Machine-learning estimates, not calculations

{"compound": "R3̄m PtTe (0001)/I4/mmm indium (001) stack", "method": "ML-estimated r2SCAN+rVV10", "ideal work of separation (W_sep) [J/m2]": 0.72}
{"compound": "Pm3̄m FeNi₃ (110)/P4/mbm Nb₃B₂ (100) stack", "method": "ML-estimated r2SCAN+rVV10", "ideal work of separation (W_sep) [J/m2]": 4.41}
{"compound": "P4₂/mnm tin dioxide (100)/F4̄3m ThNiSn (110) stack", "method": "ML-estimated r2SCAN+rVV10", "ideal work of separation (W_sep) [J/m2]": 2.73}
{"compound": "Fm3̄m LaMg₃ (110)/R3̄c indium fluoride (101̄4) stack", "method": "ML-estimated r2SCAN+rVV10", "remark": "this method failed a lab check: work of separation", "ideal work of separation (W_sep) [J/m2]": 4.51}
{"compound": "P63/mmc Ru(0001) on Fd-3m ZrMo2(110)", "method": "ML-estimated r2SCAN+rVV10", "ideal work of separation (W_sep) [J/m2]": 5.12}
{"compound": "Fm-3m KI(100) on Fd-3m ZnAl2S4(100)", "method": "ML-estimated r2SCAN+rVV10", "ideal work of separation (W_sep) [J/m2]": 0.28}
{"compound": "P-6m2 WC(11-20) on Immm Nb3B4(001)", "method": "ML-estimated r2SCAN+rVV10", "ideal work of separation (W_sep) [J/m2]": 4.4}
{"compound": "P6₃/mmc technetium (0001)/I4/mmm titanium hydride (101) stack", "method": "ML-estimated r2SCAN+rVV10", "ideal work of separation (W_sep) [J/m2]": 3.55}
{"compound": "P4₂/mnm CoGa₃ (111)/P6/mmm aluminum diboride (0001) stack", "method": "ML-estimated r2SCAN+rVV10", "ideal work of separation (W_sep) [J/m2]": 2.38}
{"compound": "I4/mmm Ba₂ZnN₂ (001)/I4̄2d zinc tin phosphide (110) stack", "method": "ML-estimated r2SCAN+rVV10", "ideal work of separation (W_sep) [J/m2]": 0.95}
{"compound": "P4132 Mo3Al2C(110) on R-3m Bi(01-12)", "method": "ML-estimated r2SCAN+rVV10", "ideal work of separation (W_sep) [J/m2]": 1.91}
{"compound": "Pnma SrNbO₃ (010)/P6/mmm tantalum diboride (0001) stack", "method": "ML-estimated r2SCAN+rVV10", "ideal work of separation (W_sep) [J/m2]": 3.03}
{"compound": "I4/mmm Gd₂BiO₂ (101)/Cmcm nickel monoboride (110) stack", "method": "ML-estimated r2SCAN+rVV10", "ideal work of separation (W_sep) [J/m2]": 1.71}
{"compound": "Pb(111) on Y2Si2O7(111) (thortveitite structure)", "method": "ML-estimated r2SCAN+rVV10", "remark": "this method failed a lab check: a work of adhesion's change between two substrates", "separation work [J/m2]": 0.46}
{"compound": "P3̄m1 Sb₂Te (0001)/Pm3̄m Cu₃Au (100) stack", "method": "ML-estimated r2SCAN+rVV10", "ideal work of separation (W_sep) [J/m2]": 1.47}
{"compound": "Cmcm Pd3Te2(010) on R-3m PdCoO2(0001)", "method": "ML-estimated r2SCAN+rVV10", "ideal work of separation (W_sep) [J/m2]": 3.18}